TaGa3Cl4O3 (space group P1), at 300 K by ML-r²SCAN+U -> lattice thermal conductivity κ_pure of isotopically pure material 1.17 W/mK
monoclinic Ho(TeO3)F (space group P21/c), 300 K by ML-DFT-r2SCAN -> lattice thermal conductivity κ_pure of isotopically pure material 2.80 W/mK